# Neural-network predictions (not calculations)

With ML-DFT-r2SCAN, we obtain for La2InNi3As4 (P-4m2) a heat of formation of -0.83 eV atom⁻¹.
With ML-HSE06 + SOC, we obtain for the junction between AlAs1−xPx (x = 0.75) and CdxMg1−xS (x = 0.3125), (001) orientation, at the in-plane lattice constant of CdS0.125Se0.875 (remark: this method failed a lab check) a valence band offset ΔEv (positive if lower in the second layer) of 1.40 eV.
With ML-RPBE, we obtain for a (013)-oriented surface of ZrMo2C2 (Immm) a RPBE ΔE_ads(*O) of -1.75 eV.
Calculations on Sr8PtGa2 (C2/m) with ML-r²SCAN+rVV10 yield a bare plasma frequency ωpl of 1.71 eV.
With ML-DFT-r2SCAN, we obtain for crystalline BaTi on top of a-Al2O3, with 7 O/nm² at the interface (remark: a learned potential made the glass; this method failed a lab check) a gate electrode EWF of 3.02 eV.
With ML-r²SCAN+rVV10 with HSE06 band edges, we obtain for the F(Te) defect in As2Te5 (Cmc21) (in the growth that favours it most) (remark: further charges may be stable) a midgap formation energy of 0.92 eV.
With ML-r²SCAN+rVV10, we obtain for the hexagonal niobium diselenide (0001)/hexagonal InGaO3(0001) interface (remark: this method failed a lab check) an ideal work of separation (W_sep) of 0.30 J m-2.
With ML-r²SCAN+rVV10, we obtain for Ca2NiSb2 (Cmc21) a predicted bandgap of 0.00 eV.
Calculations on F-terminated diamond(111) with a hafnium digermanide overlayer with ML-DFT-r2SCAN yield an areal energy density of the interface of -4.49 J m-2.
Calculations on CaMg5U21Co7Pt2 (R-3m) with ML-DFT-r2SCAN yield a B0 of 98 GPa.
Calculations on AgSb3O8 (P21/m) with ML-DFT-r2SCAN yield an electronic dielectric permittivity εel (r2SCAN meta-GGA) of 4.28.
Calculations on α-In2Se3 monolayer (octahedral indium down)/titanium disulfide with ML-r²SCAN+rVV10 yield a work per unit area to rigidly separate the interface of 0.25 J m-2.
Calculations on the junction between SrxPb1−xTiO3 (x = 0.5) and LaAlxY1−xO3 (x = 0.5), (001) orientation, at the in-plane lattice constant of LaInO3 with an ML model of a dielectric-dependent hybrid + SOC (remark: this method failed a lab check) yield a conduction band offset ΔEc (positive if lower in the first layer) of 3.03 eV.
With an ML model of a dielectric-dependent hybrid + SOC, we obtain for the junction between β-(AlxGa1−x)2O3 (x = 0.375) and β-Al1.5Lu0.25Ga0.25O3, (001) orientation, at the in-plane lattice constant of β-AlIn0.25Ga0.75O3 (remark: this method failed a lab check) a valence band offset ΔEv (positive if lower in the second layer) of 0.16 eV.
With ML-r²SCAN+rVV10 with HSE06 band edges, we obtain for the tetragonal titanium trialuminide (001)/tetragonal potassium tetrafluoroaluminate (001) interface (remark: this method failed a lab check) a ΦBn of 5.22 eV.
With ML-DFT-r2SCAN, we obtain for amorphous GeO2-SiO2-TiO2 (molar ratio 52:40:8) (remark: a learned potential made the glass) a total dielectric constant (electronic + ionic) of 5.07.
With ML-r²SCAN with HSE06 band edges, we obtain for the K(Ba) defect in Ba5ZnO6 (C2/m) (remark: further charges may be stable) a (0/−1) CTL above the VBM of 0.58 eV.
With ML-DFT-r2SCAN, we obtain for Ba2Sc5In12Fe2Sn (I4/mcm) a bare plasma frequency ωpl of 2.03 eV.
Calculations on a silver(111) coating on vanadium pentoxide (001) with ML-r²SCAN+rVV10 (remark: this method failed a lab check) yield a separation work of 0.81 J m-2.
Calculations on the orthorhombic iridium monosilicide (101)/rhombohedral yttrium oxyfluoride (0001) interface with ML-r²SCAN+rVV10 with HSE06 band edges (remark: this method failed a lab check) yield a ΦBn of 3.48 eV.
With ML-DFT-r2SCAN, we obtain for C29H4 (P-1) (at 300 K) an isotope-pure lattice thermal conductivity (LTC) of 114 W m⁻¹ K⁻¹.
With an ML model of a dielectric-dependent hybrid + SOC, we obtain for the junction between PbZrxHf1−xO3 (x = 0.25) and BaSnxTi1−xO3 (x = 0.25), (001) orientation, at the in-plane lattice constant of PbSnO3 (remark: this method failed a lab check) a valence band offset ΔEv (positive if lower in the second layer) of 0.80 eV.
With ML-r²SCAN+rVV10, we obtain for Bi2AlO5 (P4/mmm) a bare plasma frequency ωpl of 2.97 eV.
With ML-DFT-r2SCAN, we obtain for the neutral v(Co) defect in Co2FeZn (Fm-3m) (Co-rich) a defect formation enthalpy ΔHf of 1.12 eV.